- (100) O2 Si1 surface (space group C2/c): ML-r2SCAN meta-GGA ionization potential 8.09 eV
- (011) Bi6 O18 Ti3 W1 surface (space group P1): ML-r2SCAN+rVV10 ionization potential 6.23 eV
- (100) As1 Be1 Sb1 surface (space group Pna21): ML-r2SCAN meta-GGA ionization potential 4.84 eV
- KYW2O8 (space group P-3m1), (01-11) surface: ML-r2SCAN+rVV10 ionization potential 7.50 eV